Ba2Zr6Pd11Rh7Au6 (space group Pmn2_1, orthorhombic), (010) facet by an ML model of the study of adsorption in HSE06 (starting from r²SCAN's structures) -> ΔE_S* (HSE06) -0.75 eV
Ni3Ru2Pt4 (space group C2/m, monoclinic), (001) facet by ML-RPBE -> RPBE ΔE_ads(*N) 0.70 eV
Sc2Se3 (space group C2/m), (001) surface by an ML model of the study of adsorption in HSE06 (starting from r²SCAN's structures) -> ΔE_S* (HSE06) 0.15 eV
AlGaSn15Bi20 (space group R-3m, rhombohedral), (0001) facet by ML-RPBE -> RPBE Ead(CO) -0.10 eV
LaHf2Ni9 (space group R-3m, rhombohedral), (10-17) facet by ML-DFT-r2SCAN -> DFT-r2SCAN adsorption energy of atomic chlorine -2.62 eV
NbGeSbAsPt2 (space group Cm, monoclinic), (010) facet by ML-RPBE -> RPBE ΔE_ads(*C) 3.19 eV
Mg14CrCu (space group P-6m2, hexagonal), (0001) facet by ML-RPBE -> RPBE ΔE_ads(*N) -0.58 eV
ZrTiN2 (space group R-3m), (10-14) surface by ML-RPBE -> RPBE ΔE_ads(*N) 0.78 eV
Sc2SiSe (space group Cmcm, orthorhombic), (010) facet by ML-RPBE -> RPBE ΔE_ads(*H) 0.58 eV
Ru6Au3Be2Si4 (space group I4/mmm, tetragonal), (112) facet by ML-RPBE -> RPBE Ead(CO) -1.87 eV
YCoRh2C (space group P4/mmm, tetragonal), (110) facet by ML-RPBE -> RPBE ΔE_ads(*H) -0.72 eV
Hf5ZnGeC3 (space group R-3m, rhombohedral), (0001) facet by ML-RPBE -> RPBE ΔE_ads(*H) -1.22 eV